Surrogate-model predictions

Calculations on the complex formed by a Sn dopant on an Al site and interstitial Li in sapphire (alumina) with ML-estimated DFT-HSE06 yield a binding energy E$_b$ for ($\mathrm{Sn_{Al}}$-$\mathrm{Li_{i}}$)[+2] formed from $\mathrm{Sn_{Al}}$[+1] + $\mathrm{Li_{i}}$[+1] (positive means attraction) of -0.36 eV.
With ML-predicted DFT-HSE06, we obtain for the complex formed by a Cu dopant on a Hf site and a Ni dopant on a Hf site in monoclinic hafnium oxide a binding energy E$_b$ for ($\mathrm{Cu_{Hf}}$-$\mathrm{Ni_{Hf}}$)[-1] formed from $\mathrm{Cu_{Hf}}$[-1] + $\mathrm{Ni_{Hf}}$[0] (positive means attraction) of 0.95 eV.
With surrogate DFT-HSE06, we obtain for the complex formed by an As dopant on a Ga site and interstitial H in 3C-gallium phosphide a binding energy E$_b$ for E$_F$ at the CBM (positive means attraction) of 0.7 eV.
Calculations on the complex formed by a Na dopant on a Ga site and a S dopant on a N site in hexagonal gallium nitride with surrogate DFT-HSE06 yield a binding energy E$_b$ for neutral defects (positive means attraction) of 3.55 eV.
With estimated DFT-HSE06, we obtain for Na on Ga's site next to interstitial Li in zinc-blende GaAs (F-43m) a binding energy E$_b$ for ($\mathrm{Na_{Ga}}$-$\mathrm{Li_{i}}$)[-1] formed from $\mathrm{Na_{Ga}}$[-2] + $\mathrm{Li_{i}}$[+1] (positive means attraction) of 0.83 eV.
Calculations on the complex formed by a C dopant on an O site and the Ti vacancy in rutile titanium dioxide (P4$_2$/mnm) with ML-estimated DFT-HSE06 yield a binding energy E$_b$ for ($\mathrm{C_{O}}$-$\mathrm{V_{Ti}}$)[0] formed from $\mathrm{C_{O}}$[+4] + $\mathrm{V_{Ti}}$[-4] (positive means attraction) of 2.6 eV.
With ML-predicted DFT-HSE06, we obtain for the complex formed by a Sb dopant on a Mg site and a Sc dopant on a Mg site in magnesium oxide (MgO) (Fm$\bar{3}$m) a binding energy E$_b$ for E$_F$ at the CBM (positive means attraction) of 0.85 eV.
With ML-DFT-HSE06, we obtain for the complex formed by an As dopant on a B site and a Se dopant on a N site in zincblende boron nitride a binding energy E$_b$ for ($\mathrm{As_{B}}$-$\mathrm{Se_{N}}$)[-1] formed from $\mathrm{As_{B}}$[-2] + $\mathrm{Se_{N}}$[+1] (positive means attraction) of 2.97 eV.
With surrogate DFT-HSE06, we obtain for Sb on Zn's site next to interstitial Zn in wurtzite ZnO (P63mc) a binding energy E$_b$ for ($\mathrm{Sb_{Zn}}$-$\mathrm{Zn_{i}}$)[+1] formed from $\mathrm{Sb_{Zn}}$[+1] + $\mathrm{Zn_{i}}$[+2] + 2 e⁻ (positive means attraction) of 0.16 eV.
Calculations on the complex formed by a C dopant on an O site and a Cu dopant on a Si site in α-quartz silica with ML-DFT-HSE06 yield a binding energy E$_b$ for E$_F$ at midgap (positive means attraction) of 4.09 eV.
With ML-predicted DFT-HSE06, we obtain for the complex formed by a Ga dopant on a Si site and a Pd dopant on a C site in 4H-silicon carbide a binding energy E$_b$ for ($\mathrm{Ga_{Si}}$-$\mathrm{Pd_{C}}$)[+3] formed from $\mathrm{Ga_{Si}}$[0] + $\mathrm{Pd_{C}}$[+3] (positive means attraction) of 1.95 eV.
With surrogate DFT-HSE06, we obtain for the complex formed by a S dopant on an O site and interstitial F in cubic indium oxide a binding energy E$_b$ for ($\mathrm{S_{O}}$-$\mathrm{F_{i}}$)[+1] formed from $\mathrm{S_{O}}$[+2] + $\mathrm{F_{i}}$[-1] (positive means attraction) of 1.32 eV.